All results below come from a machine-learned surrogate that estimates what the named method would give; none is a calculation or measurement. Some random noise has been added.

If you need the segregation energy (dopant energy at the best interface site minus that inside the semiconductor) for the Ni/Si (001) interface with Te at a site normally held by Si (remark: an idealized interface), surrogate DFT-r2SCAN gives -2.5 eV.
Method: surrogate DFT-HSE06; property: defect-pair binding energy (all species neutral, positive for attraction); structure: the first-neighbour pair formed by Mg on the Mo sublattice and an extra Fe atom on the monolayer in MoS2 monolayer; value: 2.5 eV.
Surrogate DFT-HSE06 interstitial trapping energy for a single Ta interstitial held at a cluster of three P substituted next to a vacancy in diamond-cubic Ge (remark: all defects neutral): 3.70 eV.
For the stepwise interstitial binding energy of an extra Cl atom between lattice sites bound to the vacancy-centred Al4V cluster in silicon-I (remark: all defects neutral), surrogate DFT-HSE06 yields 5.6 eV.
Q: What is the surrogate DFT-HSE06 E_bind (isolated defects minus complex) for neutral pair from neutral constituents for a complex of S in an interstitial position and Au in an interstitial position in diamond cubic Si (Fd3̄m)? A: 0.90 eV.
The entry for interstitial Cu next to interstitial Li in wurtzite ZnO (P63mc) records the surrogate DFT-HSE06 association energy (energy released on pairing) for neutral pair from neutral constituents as 1.2 eV.
Within surrogate r2SCAN+rVV10, the relaxed separation work for an overlayer of Rh (001) on bixbyite-structured Sc2O3 (110) with 7.3e14 Ti atoms per square centimetre at the buried interface (remark: this method failed a lab check: a work of adhesion's change between two substrates) comes to 2.82 J m⁻².
For the work of separation after relaxation of Al (111) deposited over 12.6 atoms/nm² of H on rutile-structured MgF2 (110) (remark: not checked against measurements), surrogate DFT-r2SCAN yields 0.01 J m⁻².
Using surrogate DFT-HSE06, we find that the binding energy Eb (energy cost of separating the pair) for neutral pair from neutral constituents for the complex formed by substitutional Sn and substitutional F in elemental silicon-I is 1.2 eV.
For Ru (0001) in contact with Ti-terminated tetragonal perovskite-structured PbTiO3 (100) across an interface containing C at a dose of 1.4e15 cm^-2 (remark: not checked against measurements), we find the surrogate DFT-r2SCAN relaxed separation work to be 1.1 J m⁻².
Surrogate DFT-r2SCAN puts the segregation energy (dopant energy at the best interface site minus that inside the semiconductor) for one Ti atom in an interstitial position placed at the Zr5Si3-on-Si (111) interface (remark: an idealized interface) at -1.71 eV.
Note on the Cl–S complex (Cl_i–S_i) in monoclinic zirconia (P2_1/c): binding energy E_b (energy cost of separating the pair) for neutral pair from neutral constituents with surrogate DFT-HSE06 is about 2.0 eV.
